Rough figures, taken from calculations and perturbed at random

{"formula": "C", "sg": "Fd-3m", "case": "B on C's site next to interstitial H", "xc": "approximate HSE06", "(−/2−) double acceptor level above the valence band [eV]": 4.89}
{"formula": "monoclinic HfO2", "sg": "P21/c", "case": "Ti on Hf's site next to interstitial F", "xc": "approximate HSE06", "remark": "Ti_Hf–F_i can rearrange into a lower defect", "(−/2−) double acceptor level above the valence band [eV]": 3.94}